Immm Nb<sub>3</sub>B<sub>4</sub>(101)/Fm-3m PbSe(100) contact; ML-r2SCAN+rVV10 with HSE06 band edges (remark: this method failed a lab check); electron injection barrier: -0.14 eV
Hf4SbAsP2 [P-6m2], Hf and P on each other's sites, charge: 0; ML-DFT (r2SCAN); site-exchange energy for two neighboring atoms: 6.19 eV
Ti5Ge3 on In2AsP(110); ML-DFT (r2SCAN); interfacial energy γ: 0.33 J m⁻²
tetragonal CaSnAs<sub>2</sub>(101) slab [I-42d], from the bulk band edges; ML-hybrid DFT (HSE06); ionization energy: 4.05 eV
orthorhombic LuIn<sub>2</sub>(151) slab [Cmmm]; ML-DFT (r2SCAN); work function Φ: 3.89 eV
Ga3Be on amorphous SiO2; ML-DFT (r2SCAN) (remark: a learned potential made the glass; this method failed a lab check); EWF: 4.10 eV
tetragonal BaAgB<sub>2</sub>F<sub>9</sub> [P-4n2]; ML-DFT (r2SCAN) (remark: without LO-TO splitting); highest phonon wavenumber at q = 0 (without LO–TO splitting): 1090 1/cm
tetragonal Na<sub>2</sub>Ca<sub>8</sub>Bi<sub>4</sub>SbP [P4mm]; ML-r2SCAN+rVV10; electron effective mass m*: 0.39 mₑ
ZnY on amorphous HfO2; ML-DFT (r2SCAN) (remark: a learned potential made the glass; this method failed a lab check); EWF: 3.32 eV
a-Al<sub>19.6</sub>Si<sub>18.1</sub>O<sub>56.1</sub>N<sub>6.2</sub>; ML-r2SCAN with HSE06's shift (remark: a learned potential made the glass; this method failed a lab check); estimated Tauc optical gap: 5.89 eV
Hf<sub>0.7</sub>B<sub>0.3</sub>O<sub>1.59</sub>N<sub>0.18</sub> on a WSe<sub>2</sub> monolayer substrate; ML-r2SCAN with hybrid band edges (remark: a learned potential made the glass; this method failed a lab check); CBO (Hf<sub>0.7</sub>B<sub>0.3</sub>O<sub>1.59</sub>N<sub>0.18</sub> relative to WSe<sub>2</sub>): 1.48 eV
amorphous S62La17Pb12Al9 oxide; ML-r2SCAN+rVV10 (remark: a learned potential made the glass); modulus of elasticity: 45.6 GPa
monoclinic Cu<sub>2</sub>PbSiTeS<sub>3</sub> [Cm], Pb vacancy, in the growth that favours it most; ML-r2SCAN with HSE06 band edges (remark: further charges may be stable); formation energy (E<sub>F</sub> = E<sub>g</sub>/2): 0.38 eV
trigonal Ti<sub>3</sub>Ag<sub>2</sub>Al<sub>4</sub> [P-3m1]; ML-DFT (r2SCAN); E<sub>f</sub>: -0.28 eV/atom
rhombohedral Sc<sub>2</sub>Ga<sub>8</sub>Fe<sub>3</sub>Si<sub>2</sub> [R-3m]; ML-hybrid DFT (HSE06); estimated bandgap energy: 0.00 eV
Ti2TaH7 [P-3m1], (0001) surface; ML-DFT (r2SCAN); work function Φ: 3.97 eV
tetragonal Ba<sub>10</sub>Sc<sub>3</sub>Al<sub>2</sub>O<sub>15</sub>F<sub>5</sub> [P4/nmm]; ML-r2SCAN+U and HSE06; static dielectric constant ε<sub>0</sub>: 18.0
amorphous SiO2/HfO2 with an oxide layer of V; ML-DFT (r2SCAN) (remark: a learned potential made the glass; this method failed a lab check; the HfO2 is largely crystalline); threshold voltage shift: -0.233 V
CdTe(110) with a ZrNi overlayer; ML-r2SCAN with HSE06 band edges (remark: this method failed a lab check); electron injection barrier: -0.04 eV
orthorhombic BaLaCuS<sub>3</sub> [Pnma], Ba self-interstitial; ML-hybrid DFT (HSE06) (remark: further charges may be stable); E(+1/0) - E<sub>VBM</sub>: 2.03 eV
tetragonal InBN<sub>2</sub> [I-42d], neutral In vacancy, In-rich; ML-DFT (r2SCAN); defect formation enthalpy ΔH<sub>f</sub>: 4.66 eV
orthorhombic Ba<sub>6</sub>FeVO<sub>8</sub> [Cmmm]; ML-r2SCAN+U; electron effective mass m*: 1.48 mₑ
P-3m1 MgBr<sub>2</sub>(0001) covered by R-3m KErTe<sub>2</sub>(0001); ML-r2SCAN+rVV10 (remark: this method failed a lab check); interfacial work of separation: 0.13 J m⁻²
orthorhombic Na<sub>2</sub>BaSiO<sub>4</sub> [Aea2]; ML-DFT (r2SCAN); static dielectric constant ε<sub>0</sub>: 9.6